W75B15Ni10 metallic glass; ML-r²SCAN (remark: a learned potential made the glass); density 16.65 g/cm3
amorphous Pd65Hf35 oxide; ML-r2SCAN+rVV10 (remark: a learned potential made the glass); density 7.42 g/cm3
Ni45Zr43Y12 metallic glass; ML-r²SCAN (remark: a learned potential made the glass); density 7.03 g/cm3
a-Y0.5Si0.33Al0.17O0.59N0.72; ML-r2SCAN+rVV10 (remark: a learned potential made the glass); density 4.25 g/cm3
a-SiO2-HfO2-Al2O3 (42.7 mol% HfO2 and 12.4 mol% Al2O3, balance SiO2); ML-r2SCAN+rVV10 (remark: a learned potential made the glass); density 5.14 g/cm3
amorphous Bi49Y40Fe11 oxide; ML-r2SCAN+rVV10 (remark: a learned potential made the glass); density 7.00 g/cm3
a-Si0.75B0.22Al0.03O1.43N0.29; ML-r2SCAN+rVV10 (remark: a learned potential made the glass); density 2.25 g/cm3
amorphous Sn61In15Ga16Zn8 oxide; ML-r2SCAN+rVV10 (remark: a learned potential made the glass); density 6.43 g/cm3
Ti62Ni30Fe8 metallic glass; ML-r²SCAN (remark: a learned potential made the glass); density 5.95 g/cm3
amorphous ZnO-doped SiO2 (21 mol% ZnO); ML-r2SCAN+rVV10 (remark: a learned potential made the glass); density 2.64 g/cm3
amorphous Sb46As17Ge23Zr14; ML-r2SCAN+rVV10 (remark: a learned potential made the glass); density 5.97 g/cm3
a-PbO-Ta2O5-BaO (33.9 mol% BaO and 21.2 mol% Ta2O5, balance PbO); ML-r2SCAN+rVV10 (remark: a learned potential made the glass); density 7.38 g/cm3
amorphous Y72Ge28 oxide; ML-r2SCAN+rVV10 (remark: a learned potential made the glass); density 5.05 g/cm3
a-B2O3-Y2O3-ZrO2-SiO2 (24.8 mol% ZrO2, 21.7 mol% Y2O3 and 20.2 mol% SiO2, balance B2O3); ML-r2SCAN+rVV10 (remark: a learned potential made the glass); density 3.80 g/cm3
a-Ga2O3-Al2O3-Li2O (35 mol% Al2O3 and 30 mol% Li2O, balance Ga2O3); ML-r2SCAN+rVV10 (remark: a learned potential made the glass); density 3.64 g/cm3
amorphous Zn64S28Ga8 oxide; ML-r2SCAN+rVV10 (remark: a learned potential made the glass); density 4.49 g/cm3
a-La0.73Si0.27O1.27N0.24; ML-r2SCAN+rVV10 (remark: a learned potential made the glass); density 5.60 g/cm3
amorphous Al2O3/Ga2O3-doped SnO2 (12.4 mol% Al2O3 and 5.3 mol% Ga2O3); ML-r2SCAN+rVV10 (remark: a learned potential made the glass); density 5.99 g/cm3
amorphous Zn68Zr16Al16 oxide; ML-r2SCAN+rVV10 (remark: a learned potential made the glass); density 5.10 g/cm3
amorphous Al43W34P16Na7 oxide; ML-r2SCAN+rVV10 (remark: a learned potential made the glass); density 4.09 g/cm3
Lu48La23As20Sb9 metallic glass; ML-r2SCAN+rVV10 (remark: a learned potential made the glass); density 9.09 g/cm3
a-Te0.76Ca0.24O1.56N0.14; ML-r2SCAN+rVV10 (remark: a learned potential made the glass); density 4.99 g/cm3
a-ZrO2-Ta2O5-TiO2 (20.2 mol% TiO2 and 19 mol% Ta2O5, balance ZrO2); ML-r2SCAN+rVV10 (remark: a learned potential made the glass); density 6.16 g/cm3
amorphous TeO2/ZrO2/MgO-doped SiO2 (8 mol% TeO2, 7 mol% ZrO2 and 4 mol% MgO); ML-r2SCAN+rVV10 (remark: a learned potential made the glass); density 2.70 g/cm3